Machine-learning estimates, not calculations

Formula; System; Method; Result
rutile GeO2; complex of substitutional Cl on the O sublattice and Na substituting for Ge; ML-predicted HSE06; binding energy (positive if they attract) (Cl_O(+1) + Na_Ge(-2) → Cl_O–Na_Ge(-1)) 1.67 eV
β-Ga2O3; C on O's site next to interstitial Cl; estimated HSE06; binding energy associated with C_O(0) + Cl_i(-1) → C_O–Cl_i(-1) 1.23 eV